Machine-learning estimates, not calculations

We ran estimated HSE06 on C on Al's site next to K on Al's site in α-Al2O3 in R-3c (remark: shallow levels aren't counted) and found that its (0/-1) thermodynamic transition level above the valence band edge is 1.77 eV.
When the Se-Se pair (Se_Ge–Se_Ge) in Ge is calculated with ML-predicted HSE06 (remark: shallow levels aren't counted), the (+2/+1) thermodynamic transition level above the valence band edge is 0.46 eV.
We ran surrogate HSE06 on Cu on Zn's site next to interstitial Na in zinc-blende ZnSe in F-43m (remark: shallow levels aren't counted) and found that its (+1/0) thermodynamic transition level above the valence band edge is 0.14 eV.
When Te on O's site next to interstitial H in monoclinic ZrO2 in P21/c is calculated with ML-estimated HSE06 (remark: shallow levels aren't counted), the (+7/+5) thermodynamic transition level above the valence band edge is 0.51 eV.
When the Se-K pair (Se_O–K_i) in ordered Hf0.5Zr0.5O2 in Pc, No. 7 (compositionally ordered alloy) is calculated with ML-HSE06 (remark: shallow levels aren't counted), the (+1/-1) thermodynamic transition level above the valence band edge is 5.17 eV.
We ran estimated HSE06 on the Ca-vacancy pair (Ca_Ga–V_In) in Ga1 In1 O4 Zn1 in P2/m, No. 10 (compositionally ordered alloy) (remark: shallow levels aren't counted) and found that its (+1/0) thermodynamic transition level above the valence band edge is 0.51 eV.
We ran surrogate HSE06 on a magnesium divacancy (V_Mg–V_Mg) in Mg1 O1 (remark: shallow levels aren't counted) and found that its (+1/0) thermodynamic transition level above the valence band edge is 0.08 eV.
When the O-Na pair (O_C–Na_i) in C in Fd-3m, No. 227 is calculated with ML-estimated HSE06 (remark: shallow levels aren't counted), the (+2/+1) thermodynamic transition level above the valence band edge is 0.49 eV.
When the Sn-Cr pair (Sn_Si–Cr_i) in alpha-quartz SiO2 in P3221, No. 154 is calculated with ML-predicted HSE06 (remark: shallow levels aren't counted), the (+2/+1) thermodynamic transition level above the valence band edge is 2.22 eV.
When the Br-Mg pair (Br_C–Mg_Si) in 4H-SiC is calculated with surrogate HSE06 (remark: shallow levels aren't counted), the (+2/+1) thermodynamic transition level above the valence band edge is 0.09 eV.
We ran ML-estimated HSE06 on the Se-Mn pair (Se_Si–Mn_i) in Si (remark: shallow levels aren't counted) and found that its (+1/0) thermodynamic transition level above the valence band edge is 1.05 eV.
We ran estimated HSE06 on Ti on Al's site next to interstitial H in wurtzite AlN in P63mc (remark: shallow levels aren't counted) and found that its (-1/-2) thermodynamic transition level above the valence band edge is 5.57 eV.